Estimates, from a fitted model

Columns: ML-estimated band gap [electron volts]; ML-estimated Debye temperature [K]; ML-estimated shear modulus G [gigapascals]
Mg0.75Ni0.25O (Fm-3m) = 4.4, 819, 116
SnAs2S6 = 2.1, 209, 13.5
Er1 Te3 Tl3 = 0.73, 126, 13.8
Na2Mn2Si1.98Ge0.02O7 = 4.4, 507, 39.2
KNa3SnO4 = 3.5, 352, 22.8
Fe2 S3 = 0.8, 376, 37.9
Mo1 Na2 Se6 Ti1 = 0.9, 180, 11.9
Tl1.6Ag0.4InGaSe4 = 1.7, 158, 13.8